Within ML-r2SCAN meta-GGA, Ni3SnSr4 (P-3m1, trigonal) is found to have an electrical resistivity at 300 K of 36 uOhm cm. TaMoO4(01-1) surface (P-1, triclinic) (from the bulk band edges) was studied in ML-HSE06 hybrid DFT, where its ionization energy equals 5.9 eV. Within ML-HSE06 hybrid DFT, C11H15N3O3 (P2_1, monoclinic) is found to have a predicted E_gap of 4.4 eV. Within ML-r2SCAN meta-GGA, Zn2Ni19PtW5 (Pbam, orthorhombic) is found to have a plasma frequency of 2.3 eV. glassy Ga–Si–Hf–O (16.6 at.% Ga, 10.8 at.% Si, 8.7 at.% Hf and 63.9 at.% O) was studied in ML-r2SCAN+rVV10 (remark: a learned potential made the glass), where its Young's modulus equals 97 GPa. Rb4Bi3SbTe6Se2 (P3m1, trigonal) was studied in ML-HSE06 hybrid DFT, where its predicted E_gap equals 1.1 eV. Within ML-r2SCAN+rVV10, the Co(0001)–Mo2N(101) (anti-anatase structure) interface (remark: this method failed a lab check) is found to have an interface separation energy of 3.7 J m⁻². Within ML-r2SCAN meta-GGA, Sb and Ti on each other's sites in InTiSbO6 (P312) (charge: 0) is found to have an E_f (close antisite pair) of 0.3 eV.